Predictions of a model fitted to DFT for materials that may not exist

[ML-r2SCAN+U] NiGaMoO4 (space group Imma) (remark: without LO-TO splitting): highest Γ-point phonon frequency = 688 cm-1
[ML-r2SCAN+rVV10] K3Ga4Ag3Cl18 (space group P41212) (remark: without LO-TO splitting): highest Γ-point phonon frequency = 386 cm-1
[ML-DFT (r2SCAN)] strontium ruthenium arsenide SrRu₂As₂ (space group I4/mmm, tetragonal) (remark: without LO-TO splitting): highest Γ-point phonon frequency = 275 cm-1
[ML-DFT (r2SCAN)] NbSbO5 (space group C2/c) (remark: without LO-TO splitting): highest Γ-point phonon frequency = 917 cm-1
[ML-DFT (r2SCAN)] FeNi6Ga5 (space group Cmmm) (remark: without LO-TO splitting): highest Γ-point phonon frequency = 270 cm-1
[ML-r2SCAN0] RbHgAlF6 (space group P312) (remark: without LO-TO splitting): highest Γ-point phonon frequency = 609 cm-1
[ML-r2SCAN+U] MgSc₂Al₂CdO₈ (space group R3m, rhombohedral) (remark: without LO-TO splitting): highest Γ-point phonon frequency = 758 cm-1
[ML-r2SCAN+rVV10] Rb₆Sn₅I₆F₁₀ (space group C2/m, monoclinic) (remark: without LO-TO splitting): highest Γ-point phonon frequency = 458 cm-1
[ML-r2SCAN+rVV10] RaYNb₃Ag₂GeS₁₀ (space group P2₁, monoclinic) (remark: without LO-TO splitting): highest Γ-point phonon frequency = 419 cm-1
[ML-r2SCAN+rVV10] Cu₂HgDyTe₃S (space group Cm, monoclinic) (remark: without LO-TO splitting): highest Γ-point phonon frequency = 303 cm-1
[ML-DFT (r2SCAN)] SrGa₂(Ta₂O₇)₂ (space group C2/m, monoclinic) (remark: without LO-TO splitting): highest Γ-point phonon frequency = 935 cm-1
[ML-DFT (r2SCAN)] Ag₂HgGeSeTe₃ (space group Cm, monoclinic) (remark: without LO-TO splitting): highest Γ-point phonon frequency = 248 cm-1
[ML-DFT (r2SCAN)] LiZr6Ag2S9 (space group Cmcm) (remark: without LO-TO splitting): highest Γ-point phonon frequency = 375 cm-1
[ML-DFT (r2SCAN)] Al₁₈Si₅Pd₅ (space group P6₃/m, hexagonal) (remark: without LO-TO splitting): highest Γ-point phonon frequency = 420 cm-1
[ML-DFT (r2SCAN)] Li₄Ca₃Ge₂N₆ (space group C2/m, monoclinic) (remark: without LO-TO splitting): highest Γ-point phonon frequency = 751 cm-1
[ML-DFT (r2SCAN)] K₃CuO₂F₂ (space group Immm, orthorhombic) (remark: without LO-TO splitting): highest Γ-point phonon frequency = 699 cm-1